Estimated by a model fitted to DFT

At the ML-predicted HSE06 level, a B_Ga substitution next to chlorine substituting for oxygen in β-Ga2O3 in C2/m shows a binding energy with the Fermi level at mid-gap of 0.84 eV.

At the estimated HSE06 level, the 1NN complex of As at a site normally held by N with a single C interstitial in cubic BN shows a binding energy for all-neutral constituents of 0.96 eV.

According to ML-estimated HSE06 hybrid DFT, Sb on C's site next to interstitial vanadium (V, which isn't a vacancy) in C in Fd-3m has a binding energy Eb for (Sb_C-vanadium_i)^2+ formed from Sb_C^+ + vanadium_i^+ (positive if bound) of -0.28 eV.

At the estimated HSE06 level, a complex of Ca in place of one Si atom and Sn replacing a Si atom in ZrSiO4 in I41/amd shows a fixed-charge binding energy (q = +2) of 0.19 eV.

At the estimated HSE06 level, the nearest-neighbour configuration of Zr on the Zn sublattice and an extra Fe atom between lattice sites in crystalline InGaZnO4, with Ga and Zn ordered in rows shows a stabilization energy of the pair in Zr_Zn(+2) + Fe_i(+3) → Zr_Zn–Fe_i(+5) of -1.68 eV.

At the ML-HSE06 level, interstitial Li in the first coordination shell of O substituting for As in zinc-blende GaAs shows a binding energy of the +2 complex of -0.14 eV.

At the ML-predicted HSE06 level, one As atom in place of a host S atom paired with C substituting for S at nearest-neighbour distance in 2H-MoS2 shows a binding energy when E_F lies at mid-gap of 0.54 eV.

At the ML-predicted HSE06 level, a B atom occupying a Si site paired with a S atom occupying a C site in 3C-SiC shows a binding energy with pair and constituents neutral of 3.93 eV.

According to estimated HSE06, an In vacancy paired with a V_In vacancy in cubic In2O3 has a binding energy when E_F lies at the host's own trapped hole's level of 0.28 eV.

According to surrogate HSE06, interstitial C directly beside Re substituting for Si in quartz (SiO2) in P3221 has an energy gain upon Re_Si(+2) + C_i(+2) → Re_Si–C_i(+4) of -2.51 eV.

At the ML-predicted HSE06 level, a nearest-neighbor pair of Sc replacing a Hf atom and Fe substituting for Hf in monoclinic HfO2 in P21/c shows a binding energy of the -1 complex of 0.14 eV.

At the ML-HSE06 level, the 1NN complex of W occupying one Zr site with the Y-on-Zr substitution in HfZrO4 in Pc (an ordered alloy) shows a binding energy (positive if they attract) (W_Zr(+2) + Y_Zr(-1) → W_Zr–Y_Zr(+1)) of 0.43 eV.

According to surrogate HSE06, the S_N-O_i pair in beta-Si3N4 has a complex binding energy, S_N(+1) + O_i(-2) → S_N–O_i(-1) of 2.28 eV.

At the ML-estimated HSE06 level, Be substituting for Sc directly beside the O_Sc substitutional defect in bixbyite Sc2O3 shows a binding energy (positive if they attract) (Fermi level at mid-gap) of 1 eV.

At the ML-estimated HSE06 level, the H_Si-O_i pair in diamond cubic Si shows a binding energy (positive if they attract) (Fermi level at the conduction band's bottom) of 0.95 eV.

At the surrogate HSE06 level, a Cu_Ca substitution next to gallium in place of one calcium atom in fluorite CaF2 shows a binding energy with pair and constituents neutral of 4.58 eV.